Surrogate-model predictions

{"formula": "m-ZrO2", "case": "Na on Zr's site next to Ti on Zr's site", "xc": "ML-HSE06", "remark": "shallow levels aren't counted", "-3/-4 transition level relative to the CBM (downward) [eV]": 0.65}
{"formula": "C", "sg": "Fd-3m", "case": "interstitial C next to interstitial vanadium (V, which isn't a vacancy)", "xc": "ML-predicted hybrid DFT (HSE06)", "remark": "shallow levels aren't counted", "transition level above valence band (+2/+1) [eV]": 0.55}
{"formula": "InGaZnO4", "sg": "P2/m", "case": "Mg replacing a Ga atom paired with an extra, interstitial F atom, an ordered alloy", "xc": "ML-HSE06", "reaction energy gain for Mg_Ga(0) + F_i(+1) → Mg_Ga–F_i(+1) [eV]": 1.01}
{"formula": "ferroelectric orthorhombic HfO2", "case": "Ag at a site normally held by Hf immediately neighbouring Be on the Hf sublattice", "xc": "surrogate HSE06", "remark": "shallow levels aren't counted", "position of the +1/0 level above the VBM [eV]": 0.67}